Estimates, from a fitted model

The standard ML-estimated thermal conductivity of Pb₀.₈₆Sn₀.₁₄S is 0.64 W/(m K).
The standard ML-estimated forbidden gap of KSn₀.₅Ge₀.₅Br₃ is 2.38 electron volts.
The standard ML-estimated direct gap of In₃RhO₆ is 2.4 electron volts.
The standard ML-estimated highest optical phonon frequency of K₂Na₆Al₃Co₄F₂₅ is 658 wavenumbers.
The standard ML-estimated enthalpy of formation of S₂N is 0.44 eV/atom.
The standard ML-estimated average volume per atom of SrSn₂H₂O₄ (P2₁) is 16.2 Å³ per atom.
The standard ML-estimated longitudinal sound velocity v_L of Ta2.2Nb0.8Ge is 4.78 km/s.
The standard ML-estimated forbidden gap of NaHoTe₂ is 2.06 electron volts.
The standard ML-estimated forbidden gap of KCdAs is 0.57 electron volts.
The standard ML-estimated average volume per atom of Tb₃BiO₆ is 14.8 Å³ per atom.
The standard ML-estimated forbidden gap of Li₂CdGeSe₄ is 2.16 electron volts.
The standard ML-estimated lattice parameter of La₄Sn₃Se₁₂ (R-3) is 7.46 Å.